## Br2HSc (space group Immm)
ML-r2SCAN results
E-modulus: 38 GPa

## LaMgO7Sc3 (space group Cmme)
ML-r2SCAN results
B: 159 GPa